These calculated values have been blurred a little, so none is exact

rutile tin dioxide (space group P4_2/mnm), Ga_Sn-Ga_Sn complex / approximate hybrid DFT (HSE06) / (2-/-) double acceptor level below the conduction band 1.28 eV
α-quartz silica (space group P3_221), Mg_Si-Mg_Si complex / approximate hybrid DFT (HSE06) (remark: Mg_Si–Mg_Si can rearrange into a lower defect) / (-/0) acceptor level below the conduction band 4.75 eV
hexagonal La2O3 (space group P-3m1), Al on La's site next to Ge on La's site / approximate hybrid DFT (HSE06) / (3-/-) transition level below the conduction band 0.75 eV
h-BN (space group P63/mmc), N on B's site next to O on N's site / approximate hybrid DFT (HSE06) (remark: some electrons of N_B–O_N(-2) may be the host's own) / (2-/-) double acceptor level below the conduction band 0.48 eV
hafnium silicate (HfSiO4) (space group I4_1/amd), H_i-Si_Hf complex / approximate hybrid DFT (HSE06) / (-/+) transition level below the conduction band 3.02 eV
wurtzite GaN (space group P63mc), As on N's site next to C on Ga's site / approximate hybrid DFT (HSE06) (remark: As_N–C_Ga(+5) may not be converged; As_N–C_Ga can rearrange into a lower defect) / (3+/5+) transition level below the conduction band 3.18 eV
α-SnO (space group P4/nmm), vacancy of O next to a vacancy of O / approximate hybrid DFT (HSE06) / (0/2+) transition level below the conduction band 0.79 eV
zinc-blende silicon carbide, C_Si-Al_Si complex / approximate hybrid DFT (HSE06) / (0/+) donor level below the conduction band 1.75 eV
HZO (HfZrO4) (space group Pc), W_Hf-Sc_Hf complex, an ordered alloy / approximate hybrid DFT (HSE06) / (+/2+) double donor level below the conduction band 4.87 eV
theta-alumina, Hf_Al-Ga_Al complex / approximate hybrid DFT (HSE06) / (-/+) transition level below the conduction band 1 eV
carbon (C) (space group Fd-3m), S_C / approximate hybrid DFT (HSE06) / (0/+) donor level below the conduction band 1.63 eV
zinc-blende ZnSe (space group F-43m), Li on Zn's site next to N on Se's site / approximate hybrid DFT (HSE06) (remark: the host may rearrange around Li_Zn–N_Se(+1)) / (-/+) transition level below the conduction band 2 eV